Machine-learning estimates, not calculations

1. hexagonal BN, As_B-S_N complex: ML-HSE06 (remark: shallow levels aren't counted) (+3/+1) level measured from the valence band maximum 1.04 eV
2. wurtzite AlN, one Na atom in place of a host Al atom and interstitial N side by side: ML-HSE06 (remark: shallow levels aren't counted) ε(+1/0) − E_V 1.28 eV
3. polar orthorhombic HfO2, nearest-neighbor pair of an extra, interstitial Cu atom and Sr in place of one Hf atom: ML-predicted HSE06 (remark: shallow levels aren't counted) -1/-3 charge-state transition energy above the VBM 5.14 eV
4. wurtzite ZnO (P63mc), Hf on Zn's site next to interstitial Zn: surrogate HSE06 (remark: shallow levels aren't counted) +4/+2 level, VBM-referenced 2 eV
5. α-Al2O3, complex of a Sn_Al substitution and a C interstitial: ML-HSE06 energy gain upon Sn_Al(+1) + C_i(-1) → Sn_Al–C_i(0) 1.29 eV
6. β-Ga2O3 (C2/m), nearest-neighbour configuration of Al at a site normally held by Ga and substitutional P on the O site: ML-predicted HSE06 fixed-charge binding energy for Al_Ga(0) + P_O(+5) + h⁺ → Al_Ga–P_O(+6) 0.13 eV